Surrogate-model predictions for known or invented materials (not first-principles results)

crystal	theory	remark	electron tunneling barrier [eV]
a-Si0.6Ba0.4In1.6 on a ML MoS2 substrate	ML-r²SCAN with hybrid band edges	a learned potential made the glass; this method failed a lab check	1.39